Properties predicted by machine learning for real and hypothetical materials (not simulated directly).

Formula  Symmetry  System  Theory  Remark  Result
SiP9(010) surface  P2_1/m  -  ML-r²SCAN  -  IP 5.39 eV
SiTeSe glass (atomic ratio Si:Te:Se = 19:41:40)  -  -  ML-r²SCAN+D3  a learned potential made the glass  estimated E_g excluding tail states 1.36 eV
Al2TaMnHf4(010) surface  Pmmm  -  ML-r²SCAN  -  surface energy σ 2.03 J/m2
amorphous Se12Sb8Te80  -  -  ML-r²SCAN+D3  a learned potential made the glass  E_form 0.08 eV per atom
IrMn3Ti6BaSe2S5  P1  -  ML-r²SCAN  -  shear modulus 44.4 GPa
InZn2CuSe4  Cm  selenium-site nitrogen, under the most favorable growth conditions for the defect  ML-r²SCAN+rVV10 with HSE06 band edges  further charges may be stable  midgap formation energy 2.47 eV
Im-3m Nb(100) on Cmcm Nb2B3(010)  -  -  ML-r²SCAN+rVV10  this method failed a lab check  work of separation W_sep 5.12 J/m2
Rh3Hg3Sn3Cl17  Pcca  -  ML-r²SCAN+D4  -  bulk elastic modulus 17.9 GPa
SrS3  P-421m  Cl on S's site  ML-HSE  further charges may be stable  transition level ε(+1/0) measured from the VBM 0.69 eV
Tl2MnZr2Se6  C2/m  (010) surface, from the bulk band edges  ML-r²SCAN+rVV10  -  IP 5.19 eV
AlIn3Y3  C2/m  -  ML-r²SCAN  -  estimated VBM–CBM gap 0.00 eV
hexagonal C(0001)/Ba2PdF6(111) interface  -  -  ML-r²SCAN+rVV10 with HSE06 band edges  this method failed a lab check  n-type SBH 2.27 eV